Estimates from a network trained on simulations for possibly hypothetical materials (not calculations):

When amorphous Ge14Si11As11Te53Se11 is calculated with ML-r2SCAN+D3 (remark: a learned potential made the glass), the ΔEf is 0.0 eV per atom. When amorphous As72Ga14S14 is calculated with ML-r2SCAN+D3 (remark: a learned potential made the glass), the ΔEf is -0.1 eV per atom. When AsTeSe glass (atomic ratio As:Te:Se = 37:6:57) is calculated with ML-r2SCAN+D3 (remark: a learned potential made the glass), the ΔEf is 0.0 eV per atom. When Ta–Ge–O–N glass (23.7 at.% Ta, 10.1 at.% Ge, 39.7 at.% O and 26.5 at.% N) is calculated with ML-r2SCAN (remark: a learned potential made the glass), the ΔEf is -1.9 eV per atom. We ran ML-r2SCAN on Si–Al–Ta–O glass (30.02 at.% Si, 3.04 at.% Al, 0.67 at.% Ta and 66.27 at.% O) (remark: a learned potential made the glass) and found that its ΔEf is -2.9 eV per atom. When Si–Sr–O–N glass (32.7 at.% Si, 4.5 at.% Sr, 49 at.% O and 13.8 at.% N) is calculated with ML-r2SCAN (remark: a learned potential made the glass), the ΔEf is -2.5 eV per atom. When Al–La–Si–O glass (22.1 at.% Al, 14.6 at.% La, 2.8 at.% Si and 60.6 at.% O) is calculated with ML-r2SCAN (remark: a learned potential made the glass), the ΔEf is -3.4 eV per atom. We ran ML-r2SCAN+D3 on GaGeO glass (atomic ratio Ga:Ge:O = 21:35:44) (remark: a learned potential made the glass) and found that its ΔEf is -1.3 eV per atom. We ran ML-r2SCAN on amorphous Si56Al25Sc19 oxide (remark: a learned potential made the glass) and found that its ΔEf is -3.1 eV per atom. We ran ML-r2SCAN+D3 on GeSbSe glass (atomic ratio Ge:Sb:Se = 39:11:50) (remark: a learned potential made the glass) and found that its ΔEf is -0.1 eV per atom. We ran ML-r2SCAN on Si–La–Sc–O glass (24.9 at.% Si, 5.3 at.% La, 4.9 at.% Sc and 65 at.% O) (remark: a learned potential made the glass) and found that its ΔEf is -3.1 eV per atom. When Si–Al–Mg–La–O glass (28.87 at.% Si, 4.12 at.% Al, 0.69 at.% Mg, 0.69 at.% La and 65.64 at.% O) is calculated with ML-r2SCAN (remark: a learned potential made the glass), the ΔEf is -3.0 eV per atom. We ran ML-r2SCAN on Si–Mg–O–N glass (31.1 at.% Si, 7.8 at.% Mg, 43.4 at.% O and 17.7 at.% N) (remark: a learned potential made the glass) and found that its ΔEf is -2.3 eV per atom. When amorphous As54Y41Ti5 oxide is calculated with ML-r2SCAN (remark: a learned potential made the glass), the ΔEf is -2.7 eV per atom. When GaGeTeSe glass (atomic ratio Ga:Ge:Te:Se = 23:26:40:11) is calculated with ML-r2SCAN+D3 (remark: a learned potential made the glass), the ΔEf is -0.2 eV per atom. We ran ML-r2SCAN on Te–P–O–N glass (31.1 at.% Te, 4.7 at.% P, 45 at.% O and 19.3 at.% N) (remark: a learned potential made the glass) and found that its ΔEf is -1.2 eV per atom. When GeAsSbSe glass (atomic ratio Ge:As:Sb:Se = 7:24:13:56) is calculated with ML-r2SCAN+D3 (remark: a learned potential made the glass), the ΔEf is -0.1 eV per atom. When amorphous Si35Ge13Se52 is calculated with ML-r2SCAN+D3 (remark: a learned potential made the glass), the ΔEf is -0.2 eV per atom. We ran ML-r2SCAN on La–Al–Ga–Ta–O glass (18.1 at.% La, 12.3 at.% Al, 4.2 at.% Ga, 3.8 at.% Ta and 61.5 at.% O) (remark: a learned potential made the glass) and found that its ΔEf is -3.3 eV per atom. When SiSe glass (atomic ratio Si:Se = 36:64) is calculated with ML-r2SCAN+D3 (remark: a learned potential made the glass), the ΔEf is -0.4 eV per atom. We ran ML-r2SCAN+D3 on amorphous As27Si24Ge12Se37 (remark: a learned potential made the glass) and found that its ΔEf is -0.1 eV per atom. When AsTeS glass (atomic ratio As:Te:S = 14:33:53) is calculated with ML-r2SCAN+D3 (remark: a learned potential made the glass), the ΔEf is 0.1 eV per atom. When SiAsTeS glass (atomic ratio Si:As:Te:S = 11:16:56:17) is calculated with ML-r2SCAN+D3 (remark: a learned potential made the glass), the ΔEf is -0.1 eV per atom. When amorphous Mg53Si47 oxynitride with 36% N is calculated with ML-r2SCAN (remark: a learned potential made the glass), the ΔEf is -2.2 eV per atom.